Output of a DFT surrogate for real and hypothetical materials (not simulated directly):

When Bi2MoO6 [Aea2, no. 41] is calculated with ML-r²SCAN, the εs is 44.7.
We ran ML-r2SCAN with hybrid band edges on B0.6Sc0.4Si1.5 in contact with GaN (remark: a learned potential made the glass; this method failed a lab check) and found that its conduction band offset (insulator relative to the semiconductor) is 0.80 eV.
When (NO2)VF6 [C2/m, no. 12] is calculated with ML-r2SCAN+rVV10, the electron band mass is 17.9 m_0.
We ran ML-r2SCAN+rVV10 on the (001) surface of LiCu2SbS4 [I-42m] and found that its ionization potential (IP) is 5.23 eV.
When Co74Hf11P15 glass is calculated with ML-r²SCAN (remark: a learned potential made the glass), the formation energy is -0.19 eV atom⁻¹.
We ran ML-r²SCAN on neutral V_Al in Sc3AlN [Pm-3m, no. 221] (Al-rich conditions) and found that its defect formation enthalpy ΔHf is 4.14 eV.
When the Ta2C(01−12) (anti-CdI2 type)–Pt(001) interface is calculated with ML-r2SCAN+rVV10 (remark: this method failed a lab check), the W_sep is 5.14 J/m^2.
When MnPt2Au [I4/mmm, no. 139] is calculated with ML-r²SCAN, the G is 67 GPa.
We ran ML-r²SCAN on BaCaCd2F8 [I-4, no. 82] and found that its electronic dielectric constant is 2.45.
We ran ML-r²SCAN on Ti3N4 [I-43d, no. 220] and found that its bulk elastic modulus is 229 GPa.
We ran ML-r²SCAN on GeS2 [F222, no. 22] and found that its enthalpy of formation is -0.38 eV atom⁻¹.
We ran ML-r2SCAN+rVV10 on the (100) surface of Be3SeS2 [Fdd2] (from the bulk band edges) and found that its ionization potential (IP) is 6.45 eV.